* BeGa7Se4S4 [Cm, No. 8]: ML-r2SCAN+rVV10 estimated band gap 1.82 eV
* InAgIrAuF2 [F222, No. 22]: ML-r2SCAN+rVV10 estimated band gap 0.00 eV
* Ca4LuO(BO3)3 [Cm]: ML-r2SCAN meta-GGA estimated band gap 4.99 eV
* Ca2MgCu4Ge3 [P-4m2, No. 115]: ML-r2SCAN meta-GGA estimated band gap 0.00 eV
* TlRh3O6 [I41/amd, No. 141]: ML-r2SCAN+U estimated band gap 0.00 eV
* NbCoRh [Ima2, No. 46]: ML-r2SCAN meta-GGA estimated band gap 0.00 eV
* Ni8WSc2 [C2/m, No. 12]: ML-r2SCAN meta-GGA estimated band gap 0.00 eV
* Pt4Pd3Au [I4/mmm, No. 139]: ML-r2SCAN meta-GGA estimated band gap 0.00 eV